These calculated values have been blurred a little, so none is exact

Compound  Space group  System  Theory  Remark  Binding energy (positive if they attract) (Fermi level at the conduction band's bottom) [eV]
zinc-blende GaAs  F-43m  Zn on Ga's site next to a vacancy of Ga  approximate HSE06 hybrid DFT  Zn_Ga–v_Ga can rearrange into a lower defect; v_Ga can rearrange into a lower defect  -0.68